Estimates from a network trained on simulations for real and hypothetical materials:

Cu(001) on ZnWO4(010) (wolframite structure) / ML-r2SCAN+rVV10 with HSE06 band edges / n-type Schottky barrier 0.53 eV
film of Au(111) on La2O3(0001) / ML-r2SCAN+rVV10 with HSE06 band edges / n-type Schottky barrier 3.20 eV